Task: estimate the ML-DFT-r2SCAN result for CaBaRhGe2 (C2/m).
Answer: predicted bandgap 0.00 eV

Q: What does ML-r2SCAN with HSE06 band edges give for Sc5Si3 on top of Si (110), with interfacial C (remark: this method failed a lab check)?
A: The barrier height ΦBn is 0.27 eV.

Q: What does ML-DFT-r2SCAN give for Sr2PdSn6 (Cmce)?
A: The predicted bandgap is 0.00 eV.

Q: What does ML-r2SCAN with HSE06 band edges give for PdSi on top of ZnO (0001) (remark: this method failed a lab check)?
A: The barrier height ΦBn is -0.46 eV.

Task: estimate the ML-r2SCAN+rVV10 result for the rhombohedral trifluoride-type AlF3 (01−12)/Na (110) interface (remark: this method failed a lab check).
Answer: interface separation energy 0.65 J/m²

Task: estimate the ML-DFT-r2SCAN result for amorphous SiO2/HfO2 with an oxide layer of Sn, at 3.6×10¹⁴ cations/cm² (remark: a learned potential made the glass; this method failed a lab check; the HfO2 is largely crystalline).
Answer: shift in threshold voltage -0.016 V

Q: What does ML-r2SCAN+rVV10 give for the (001) surface plane of monoclinic potassium magnesium vanadium bromide KMgVBr6 (C2/c, No. 15)?
A: The γ_surf is 0.19 J/m².

Q: What does ML-r2SCAN and r2SCAN+rVV10 give for orthorhombic lithium tin iodide LiSnI3 (Cmc2_1, No. 36)?
A: The ε(0) is 16.8.